Approximate values from a learned model for known or invented materials

Calculations on orthorhombic LaRh2In10 (space group No. 63) with ML-r²SCAN yield a mean acoustic wave velocity of 2.3 km s⁻¹.

With ML-r²SCAN, we obtain for tetragonal Pd2AgGa2 (space group No. 127) a mean acoustic wave velocity of 2.4 km s⁻¹.

Calculations on monoclinic S6BiAs5 (space group No. 12) with ML-r2SCAN+rVV10 yield a mean acoustic wave velocity of 1.9 km s⁻¹.

Calculations on orthorhombic CaNiAl3 (space group No. 62) with ML-r²SCAN yield a mean acoustic wave velocity of 4.5 km s⁻¹.

With ML-r²SCAN, we obtain for hexagonal CuHg2CdAs4 (space group No. 186) a mean acoustic wave velocity of 1.6 km s⁻¹.

With ML-r²SCAN, we obtain for hexagonal Hf2Ta6Zn11Pd2 (space group No. 187) a mean acoustic wave velocity of 2.9 km s⁻¹.

Calculations on tetragonal Ca5Y3As9S3 (space group No. 126) with ML-r2SCAN+rVV10 yield a mean acoustic wave velocity of 3.4 km s⁻¹.

With ML-r²SCAN, we obtain for PaCrIn5 (space group P4/mmm) a mean acoustic wave velocity of 2.2 km s⁻¹.

With ML-r²SCAN, we obtain for orthorhombic ZnMoO4 (zinc molybdate) (space group No. 63) a mean acoustic wave velocity of 3.1 km s⁻¹.

Calculations on triclinic Y4Se7S (space group No. 1) with ML-r²SCAN yield a mean acoustic wave velocity of 3.0 km s⁻¹.

With ML-r²SCAN, we obtain for tetragonal TiIr5Al4 (space group No. 123) a mean acoustic wave velocity of 3.5 km s⁻¹.

Calculations on Sr2YSnO6 (space group P-6m2) with ML-r²SCAN yield a mean acoustic wave velocity of 3.3 km s⁻¹.

With ML-r²SCAN, we obtain for monoclinic Ca4Ti8Si7 (space group No. 11) a mean acoustic wave velocity of 4.6 km s⁻¹.

Calculations on hexagonal HfInSi (space group No. 189) with ML-r²SCAN yield a mean acoustic wave velocity of 2.6 km s⁻¹.

Calculations on tetragonal TaW4 (space group No. 139) with ML-r²SCAN yield a mean acoustic wave velocity of 3.1 km s⁻¹.

Calculations on monoclinic Hf6As2SbSe3 (space group No. 12) with ML-r²SCAN yield a mean acoustic wave velocity of 2.6 km s⁻¹.

Calculations on tetragonal SrCa4Pd5 (space group No. 123) with ML-r²SCAN yield a mean acoustic wave velocity of 2.2 km s⁻¹.

With ML-r²SCAN, we obtain for Ti3Ni4As4 (space group I-42m) a mean acoustic wave velocity of 3.7 km s⁻¹.

Calculations on tetragonal CaSb2Ge3 (space group No. 123) with ML-r²SCAN yield a mean acoustic wave velocity of 2.4 km s⁻¹.

With ML-r²SCAN, we obtain for Rb3Sn(O2)2F3 (space group C2/m) a mean acoustic wave velocity of 2.1 km s⁻¹.

With ML-r²SCAN, we obtain for orthorhombic Sc2RhPd5 (space group No. 55) a mean acoustic wave velocity of 2.9 km s⁻¹.

With ML-r²SCAN, we obtain for hexagonal Mg6Zn2Ga (space group No. 189) a mean acoustic wave velocity of 3.0 km s⁻¹.

With ML-r²SCAN, we obtain for trigonal Sc4Nb3Sb (space group No. 164) a mean acoustic wave velocity of 2.8 km s⁻¹.

With ML-r²SCAN, we obtain for orthorhombic HfPdCo (space group No. 69) a mean acoustic wave velocity of 2.5 km s⁻¹.